Properties predicted by machine learning (not first-principles results)

ML-DFT (r2SCAN) gives amorphous As57Zn10Te33 (remark: a learned potential made the glass) a static dielectric constant of 20.9.
ML-DFT (r2SCAN) predicts that amorphous Zn–P–Ga–O (17.3 at.% Zn, 16.6 at.% P, 2.9 at.% Ga and 63.2 at.% O) (remark: a learned potential made the glass) has a static dielectric constant of 7.7.